Within ML-r2SCAN+rVV10, a tetragonal SrMoO$_4$ (001)/monoclinic TaS$_3$ (10$\bar{1}$) junction (remark: this method failed a lab check) is found to have a work of separation of 0.31 J/m².
Bismuth at an interstitial site (Bi$_\text{i}$) in monoclinic SrBa$_5$O$_6$ (space group No. 12) (defect formation energy minimized over growth conditions) was studied in ML-r2SCAN with HSE06 band edges (remark: further charges may be stable), where its formation energy with Fermi level in mid gap equals 3.18 eV.
Within ML-r2SCAN meta-GGA, a-La$_{40.4}$B$_4$O$_{34}$N$_{21.7}$ (remark: a learned potential made the glass) is found to have a static dielectric constant of 27.8.
YAg on InAs(001) was studied in ML-r2SCAN with HSE06 band edges (remark: this method failed a lab check), where its electron barrier equals -0.68 eV.